{"compound": "Ca3MgAg4", "space_group": "R-3m", "system": "(0001) surface", "method": "ML-r2SCAN meta-GGA", "adsorption energy E_ads of S at the r2SCAN level [eV]": -2.74}
{"compound": "(001) orthorhombic NaTbPt6Ag2B2 surface", "space_group": "Amm2", "method": "ML-BEEF-vdW, on RPBE's structures", "ΔE_ads of H* (DFT, BEEF-vdW) [eV]": -0.24}
{"compound": "CaMnIn4Se8", "space_group": "R3m", "system": "(11-20) surface", "method": "ML-r2SCAN meta-GGA", "r²SCAN adsorption energy of H2O [eV]": -0.86}
{"compound": "(001) triclinic BiFe7(PO4)8 surface", "space_group": "P1", "method": "ML-RPBE", "H adsorption energy (RPBE) [eV]": -0.91}
{"compound": "(0001) trigonal Co3Ir2Ga4Ge2 surface", "space_group": "P-3m1", "method": "an ML model of the study of adsorption in HSE06 (starting from r2SCAN's structures)", "E_ads(S) from HSE06 [eV]": -0.54}
{"compound": "(0001) rhombohedral CsMg4P3 surface", "space_group": "R-3m", "method": "an ML model of the study of adsorption in HSE06 (starting from r2SCAN's structures)", "E_ads(H) from HSE06 [eV]": 0.82}
{"compound": "TbNi4Cu", "space_group": "Cmmm", "system": "(201) surface", "method": "an ML model of the study of adsorption in HSE06+D4 (starting from r2SCAN's structures)", "H adsorption energy (HSE06+D4) [eV]": -1.07}
{"compound": "(10-11) trigonal YHf8TiN12 surface", "space_group": "P-3", "method": "ML-RPBE", "H adsorption energy (RPBE) [eV]": -0.55}
{"compound": "(11-20) rhombohedral Sr2CaPd8Pt surface", "space_group": "R-3m", "method": "ML-RPBE", "H adsorption energy (RPBE) [eV]": -0.58}
{"compound": "(118) tetragonal PrPaC2 surface", "space_group": "I41/amd", "method": "an ML model of the study of adsorption in HSE06 (starting from r2SCAN's structures)", "HSE06 adsorption energy of OH [eV]": -1.52}
{"compound": "ZrC", "space_group": "Fm-3m", "system": "(311) surface", "method": "ML-r2SCAN meta-GGA", "adsorption energy E_ads of H at the r2SCAN level [eV]": -1.03}
{"compound": "(11-1) monoclinic FeTaO4 surface", "space_group": "P2/c", "method": "an ML model of the study of adsorption in HSE06+D4 (starting from r2SCAN's structures)", "OH adsorption energy (HSE06+D4) [eV]": 1.61}
{"compound": "AlBr", "space_group": "C2/m", "system": "(110) surface", "method": "ML-r2SCAN meta-GGA", "adsorption energy E_ads of H at the r2SCAN level [eV]": 0.25}
{"compound": "(102) monoclinic C2H14N2O6P2 surface", "space_group": "P21/c", "method": "an ML model of the study of adsorption in HSE06 (starting from r2SCAN's structures)", "E_ads(H) from HSE06 [eV]": 1.26}
{"compound": "(001) orthorhombic ScTi6Ru7 surface", "space_group": "Amm2", "method": "ML-RPBE", "H adsorption energy (RPBE) [eV]": -0.82}
{"compound": "(100) orthorhombic La3CAs surface", "space_group": "Cmcm", "method": "ML-RPBE", "H adsorption energy (RPBE) [eV]": -0.86}
{"compound": "Sc3PtGaAl2Ge2", "space_group": "Amm2", "system": "(120) surface", "method": "ML-RPBE", "H adsorption energy (RPBE) [eV]": -0.45}
{"compound": "TaAl3", "space_group": "I4/mmm", "system": "(112) surface", "method": "an ML model of the study of adsorption in HSE06 (starting from r2SCAN's structures)", "HSE06 adsorption energy of CO [eV]": -2.34}
{"compound": "(11-21) hexagonal CePtPb surface", "space_group": "P-62m", "method": "ML-RPBE", "E_ads of CO (RPBE) [eV]": -0.98}
{"compound": "(130) monoclinic LaY3Ta3P7 surface", "space_group": "C2", "method": "ML-BEEF-vdW, on RPBE's structures", "ΔE_ads of N* (DFT, BEEF-vdW) [eV]": -1.15}
{"compound": "(001) monoclinic Ni4SiAs5Te2 surface", "space_group": "P21", "method": "ML-r2SCAN meta-GGA", "r²SCAN adsorption energy of CO [eV]": -0.60}
{"compound": "(010) monoclinic YMg11Ti surface", "space_group": "C2/m", "method": "an ML model of the study of adsorption in HSE06 (starting from r2SCAN's structures)", "HSE06 adsorption energy of CO [eV]": -1.62}
{"compound": "(001) monoclinic LaAsP4 surface", "space_group": "P21/m", "method": "ML-RPBE", "O adsorption energy (RPBE) [eV]": -0.04}
{"compound": "(311) cubic Mg2CuTa3 surface", "space_group": "P4332", "method": "an ML model of the study of adsorption in HSE06 (starting from r2SCAN's structures)", "E_ads(S) from HSE06 [eV]": -3.39}